The following values are all machine-learning estimates of the named functional's results, rather than calculations or measurements. Some random noise has been added.

The ML-HSE06 result for the binding energy (positive if they attract) (between neutral defects) of a complex of a missing Ti atom and an O self-interstitial in antiferrodistortive strontium titanium trioxide is 1.68 eV.
Property: interfacial segregation energy (energy at the preferred interface site, taking the semiconductor interior as zero); system: the amorphous Lu$_{2}$O$_{3}$/Ge (001) interface with an extra copper atom between lattice sites (remark: an idealized interface; a learned potential made the glass); ML-r²SCAN value: -0.5 eV.
With ML-HSE06, the binding energy of the complex for neutral pair from neutral constituents (energy cost of separating the pair) for a Ce vacancy defect adjacent to Cu at the Ce position in ceria (cerium dioxide) (Fm-3m) is about 0.0 eV.
In the case of a single niobium interstitial at the plane of contact between ZrGe$_{2}$ and Si (001) (remark: an idealized interface), the best-site segregation energy from ML-r²SCAN is -1.8 eV.
If ML-HSE06 is used for a pair made of a Cu substitutional and vanadium at an interstitial site in silicon-I, the resulting complex binding energy (neutral pair from neutral constituents, isolated defects minus complex) is 2.3 eV.
Note on the Bi–Bi complex (Bi_Ge–Bi_Ge) in zinc-blende Si0.5Ge0.5 (#216, alloy with ordered site occupancy): pairing energy (neutral pair from neutral constituents, > 0 is attractive) with ML-HSE06 is about 0.32 eV.
ML-r²SCAN predicts the work of separation (relaxed separated slabs minus the joined interface, per unit area, with the impurity on its preferred side) for the Cr (110)/Ta-terminated TaN (0001) (tungsten carbide type) boundary decorated with an amount of manganese equivalent to 0.67 ML (remark: not checked against measurements) to be about 5.26 J/m^2.
For the complex binding energy (positive if bound) for neutral defects of the silver–scandium complex (Ag_Si–Sc_Ge) in zinc-blende GeSi (an ordered alloy), ML-HSE06 yields about 1.40 eV.
The ML-HSE06 data give the binding energy (positive if they attract) (between neutral defects) for interstitial Au next to interstitial Ru in CaF2 (Fm-3m) as about 3.8 eV.
